Estimates, from a fitted model

For each compound: ML-estimated highest phonon frequency [cm⁻¹]; ML-estimated Young modulus [GPa]; ML-estimated formation enthalpy [eV/atom]
Hf₂CuP₃ = 369, 177, -1.06
CaAl₆ = 363, 79, -0.16
SrAgSb0.85As0.15 = 169, 74, -0.76
I₆S₇TeW₃ = 503, 22.1, -0.35
K4Al3Ge3ClO12 [P-43n] = 945, 61, -2.55
Ca₄Nb₂O₉ = 777, 174, -3.27
H₃InO = 2841, 18.2, -0.52
SrEu2NiO5 = 630, 157, -2.88